ML estimates for known or invented materials.

According to ML-r2SCAN+rVV10, amorphous Y36Si35Mg29 oxide (remark: a learned potential made the glass) has a density of 3.79 g/cm³.
According to ML-DFT-r2SCAN, a dilute Zn impurity in Ta in Im-3m has a heat of solution from its element of 0.28 eV.
According to an ML model of the study of adsorption in HSE06+D4 (starting from r2SCAN+rVV10's structures), the (001) ZnAl2Se4 surface in P-42m has an adsorption energy of CO by HSE06+D4 of -0.41 eV.
According to ML-DFT-r2SCAN, Ta21Se4S3 in Pmm2 has a resistivity at 300 K of 105 μΩ cm.
According to ML-r2SCAN+U and PBEsol+U, SrCa3Cr4O12 in R-3 has an electronic permittivity of 10.3.
At the ML-r2SCAN+rVV10 level, the Se(10-10) [P3121]/Zr5Te4(110) [I4/m] interface (remark: this method failed a lab check) shows a work of separation of 1.10 J/m².
According to ML-DFT-HSE06, BaZnF4 in Cmc21 has a predicted band gap of 7.06 eV.
At the ML-r2SCAN with HSE06 band edges level, an OsB2/SiGe(100) Schottky junction (remark: this method failed a lab check) shows an electron barrier of 0.70 eV.